Al0.875Ga0.125As0.625Sb0.375/In0.5Al0.3125Ga0.1875As on Ge(110) by ML-HSE06+SOC (remark: this method failed a lab check) -> valence band step from the second layer to the first layer 0.2 eV
C24H30Cl4Ta4O2 in P-1 by ML-r2SCAN+rVV10 -> CBM effective mass 11 m0
Hf2 O20 Ti5 Zr3 in Cmmm by ML-HSE06, on the structure from r2SCAN -> high-frequency dielectric constant (HSE06) 5.1
(102)-oriented Li5 Na5 P4 Zn1 surface in Pbcm, from the bulk band edges by ML-DFT-r2SCAN -> E_vac − E_VBM 2.9 eV